Estimated by a model fitted to DFT

compound  space group  case  theory  remark  result
HfO2  Pca21, no. 29  Al substitutional on Hf complexed with a Ni interstitial defect  ML-estimated HSE06  shallow levels aren't counted  (-/0) acceptor level below the conduction band 2.45 eV
zinc-blende GaAs  F-43m  Cu on Ga's site next to K on Ga's site  ML-estimated HSE06  shallow levels aren't counted  (4-/3-) transition level below the conduction band 0.03 eV